Estimated by a model fitted to DFT

α-quartz SiO2 (space group P3221), Fe on Si's site next to Sr on Si's site
functional: ML-HSE06
remark: shallow levels aren't counted
(3−/2−) thermodynamic transition level above the valence band edge: 4.88 eV

4H-carborundum, defect pair of Li in an interstitial position and a substitutional Be impurity at the Si site
functional: surrogate HSE06
remark: shallow levels aren't counted
(−/0) thermodynamic transition level above the valence band edge: 0.49 eV

rutile SnO2 (space group P42/mnm), Hf on Sn's site next to Sr on Sn's site
functional: ML-estimated HSE06
remark: shallow levels aren't counted
(0/+) thermodynamic transition level above the valence band edge: 0.44 eV

rhombohedral lithium metatantalate (space group R3c), Br hopping between interstitial positions, 3+ charge state
functional: ML-estimated HSE06
migration barrier: 2.09 eV

germanium-I, defect pair of Zn at a substitutional site and Ga at a substitutional site
functional: estimated HSE06
pair binding energy (isolated defects minus complex) for Fermi level in the middle of the gap: -0.75 eV

baddeleyite-type hafnium dioxide, defect pair of K in an interstitial position and Be in an interstitial position
functional: surrogate HSE06
pair binding energy (isolated defects minus complex) for Beᵢ²⁺ + Kᵢ⁺ ⇌ (Beᵢ-Kᵢ)³⁺: -0.24 eV

wurtzite aluminium nitride (space group P6₃mc), defect pair of a substitutional Re impurity at the Al site and a substitutional Mn impurity at the Al site
functional: estimated HSE06
remark: shallow levels aren't counted
(−/0) thermodynamic transition level above the valence band edge: 3.84 eV

carbon (C) (space group Fd3̄m), defect pair of the C self-interstitial and O at a substitutional site
functional: estimated HSE06
remark: shallow levels aren't counted
(+/2+) thermodynamic transition level above the valence band edge: 0.31 eV

WSe2 (space group P63/mmc), P migration by the interstitial mechanism, bulk 2H, charge +1
functional: ML-r2SCAN
migration barrier: 1.09 eV

zinc-blende aluminium arsenide, defect pair of Na in an interstitial position and a substitutional Ta impurity at the Al site
functional: ML-HSE06
remark: shallow levels aren't counted
(2+/3+) thermodynamic transition level above the valence band edge: 0.52 eV

zinc-blende gallium(III) arsenide (space group F4̄3m), defect pair of Cl in an interstitial position and a substitutional Mn impurity at the Ga site
functional: surrogate HSE06
pair binding energy (isolated defects minus complex) for Fermi level at the valence band maximum: 0.65 eV

sinoite (disilicon dinitride oxide), defect pair of a substitutional B impurity at the Si site and a substitutional Ag impurity at the Si site
functional: ML-HSE06
pair binding energy (isolated defects minus complex) for Ag_Si²⁻ + B_Si⁻ ⇌ (Ag_Si-B_Si)³⁻: -0.52 eV

bixbyite In2O3 (space group Ia-3), As on In's site next to Hf on In's site
functional: ML-estimated HSE06
pair binding energy (isolated defects minus complex) for neutral defects: 0.25 eV

hafnium zirconate (HfZrO₄) (space group Pc), defect pair of a substitutional In impurity at the Hf site and a substitutional Ag impurity at the Hf site, long-range-ordered alloy
functional: surrogate HSE06
remark: shallow levels aren't counted
(4−/3−) thermodynamic transition level below the conduction band edge: 3.6 eV

zinc-blende ZnSe (space group F4̄3m), Hf hopping between interstitial positions, 2+ charge state
functional: ML-r2SCAN
migration barrier: 1.38 eV

rhombohedral lanthanum aluminum oxide, defect pair of a missing O atom and an O antisite on the La site
functional: ML-predicted HSE06
pair binding energy (isolated defects minus complex) for Fermi level at the conduction band minimum: 0.82 eV